Machine-learning estimates (not first-principles results):

When Al2SbAs (P-4m2) is calculated with ML-r²SCAN+rVV10 and r²SCAN, the largest longitudinal piezoelectric stress constant is 0.11 C m⁻².
When FeCrSbO₆ (P4₂nm) is calculated with ML-r²SCAN+U and HSE06, the largest longitudinal piezoelectric stress constant is 0.34 C m⁻².
When BiCoO₃ (bismuth cobaltite) (R3c) is calculated with ML-r2SCAN meta-GGA, the largest longitudinal piezoelectric stress constant is 4.35 C m⁻².
We ran ML-r²SCAN+rVV10 and r²SCAN on KGdThTe₆ (Imm2) and found that its largest longitudinal piezoelectric stress constant is 0.30 C m⁻².
We ran ML-r2SCAN meta-GGA on Ag₂ZnSbS₄ (I4̄2m) and found that its largest longitudinal piezoelectric stress constant is 0.23 C m⁻².
We ran ML-r²SCAN+rVV10 and r²SCAN on ZnGaScSe4 (I-4) and found that its largest longitudinal piezoelectric stress constant is 0.10 C m⁻².
When ordered Ga₀.₇₅Al₀.₂₅P (P4̄3m) is calculated with ML-r2SCAN meta-GGA, the largest longitudinal piezoelectric stress constant is 0.14 C m⁻².
When Cs4In15Ag3Te28 (P21) is calculated with ML-r2SCAN meta-GGA, the largest longitudinal piezoelectric stress constant is 0.18 C m⁻².
When Li₂MoO₄(SeO₃) (P2₁) is calculated with ML-r2SCAN meta-GGA, the largest longitudinal piezoelectric stress constant is 0.42 C m⁻².
When PbP2Se6 (R3) is calculated with ML-r²SCAN+rVV10 and r²SCAN, the largest longitudinal piezoelectric stress constant is 0.18 C m⁻².
When AlTiTaO₆ (C222₁) is calculated with ML-r²SCAN+U and HSE06, the largest longitudinal piezoelectric stress constant is 0.32 C m⁻².
We ran ML-r²SCAN+rVV10 and r²SCAN on BaSrCdSb₂ (Cmc2₁) and found that its largest longitudinal piezoelectric stress constant is 0.76 C m⁻².
When BaAl₂SiO₆ (Cc) is calculated with ML-r2SCAN meta-GGA, the largest longitudinal piezoelectric stress constant is 0.73 C m⁻².
When In₄ThS₈ (R3m) is calculated with ML-r2SCAN meta-GGA, the largest longitudinal piezoelectric stress constant is 0.29 C m⁻².
When ordered Ti₀.₇₅Hf₀.₂₅O₂ (P2) is calculated with ML-r2SCAN meta-GGA, the largest longitudinal piezoelectric stress constant is 2.74 C m⁻².
We ran ML-r2SCAN meta-GGA on Be₁₂Sn₂O₁₅ (P3m1) and found that its largest longitudinal piezoelectric stress constant is 0.52 C m⁻².